Rough figures, taken from calculations and perturbed at random

Within approximate HSE06 hybrid DFT, a complex of a substitutional nitrogen impurity at the oxygen site and an oxygen vacancy in monoclinic HfO2 (remark: the host may rearrange around N_O–v_O(+7); N_O–v_O(+7) may not be converged; N_O(+5) may not be converged) is found to have a binding energy (positive if they attract) (N_O(+5) + v_O(+2) → N_O–v_O(+7)) of -0.84 eV.